Please note that all values here are machine-learned estimates of the indicated method's results, not actual calculations or measurements. Some random noise has been added.

For a system consisting of an extra Cl atom between lattice sites and a single Na interstitial on neighbouring sites in La2O3 (remark: all defects neutral), the ML-estimated HSE06 binding energy is 3.1 eV.
For the interfacial work of separation for the Cd(0001)-on-RhSi(001) (FeSi structure) interface carrying H at 12.8 atoms per nm² (remark: not checked against measurements), the ML-estimated r2SCAN value is 0.44 J/m2.
Our ML-estimated HSE06 estimate of the neutral-state binding energy for CeO2 (Fm-3m) containing vanadium on the Ce sublattice and Li at an interstitial site as nearest neighbours is about 2.2 eV.
Entry for the N2CV complex in Si (Fd-3m): ML-estimated HSE06 overall cluster binding energy (all species neutral, positive when more stable than the fully separated parts) = 5.33 eV.
With the ML-estimated HSE06 functional, the pairing energy (isolated neutral defects minus neutral pair, positive if bound) for an extra Ni atom between lattice sites as a nearest neighbour of an extra Al atom between lattice sites in cubic BN works out to 3.1 eV.
For Cu at an interstitial site adjacent to Li on the Ge sublattice in germanium, ML-estimated HSE06 gives the neutral complex binding energy as about 1.66 eV.
If you need the film-substrate work of separation (including relaxation, with the impurity remaining on the surface where it is more stable) for the Cr(110)-on-rock salt-type TiN(110) interface carrying 9.2e14 C atoms per square centimetre (remark: this method has passed no lab check, and failed one on pairs that react), ML-estimated r2SCAN+rVV10 gives 3.0 J/m².
For the solute segregation energy (energy with the dopant at its preferred interface site less that with it in the semiconductor) for amorphous Ta0.6Si0.4O2.3 on Si(001) with the W interstitial at the interface (remark: an idealized interface; a learned potential made the glass), the ML-estimated r2SCAN value is 0.0 eV.
For the pair dissociation energy (energy needed to split the neutral pair into isolated neutral defects) for Al occupying one Sn site with Cl substituting for O as its nearest neighbour in SnO2 (P42/mnm), the ML-estimated HSE06 value is 3.4 eV.
Q: What is the ML-estimated HSE06 pair binding energy (neutral charge states, negative if unbound) for substitutional Ta on the Si site directly beside a single H interstitial in SiGe? A: 1.92 eV.
The ML-estimated r2SCAN+rVV10 result for the relaxed film-substrate work of separation of Zr-ended Zr2SnC(0001) (211 MAX structure) coated with Cr(110), with F at an areal density of 12.2 nm^-2 at the boundary (remark: this method has passed no lab check, and failed one on pairs that react) is about 0.72 J/m2.
Density functional theory with ML-estimated HSE06 puts the pair binding energy (energy of the isolated neutral defects minus that of the neutral pair) for an extra Mn atom between lattice sites and P on the As sublattice on neighbouring sites in zinc-blende AlAs at 0.72 eV.
In the ML-estimated HSE06 description of the Y_Si substitutional defect immediately neighbouring one B atom in an interstitial position in silicon, the pair binding energy (neutral charge states, negative if unbound) is about 3.98 eV.
At the ML-estimated r2SCAN level, the dopant segregation energy for interstitial Na placed at the GdSi-on-Ge(110) interface (remark: an idealized interface) is -1.9 eV.
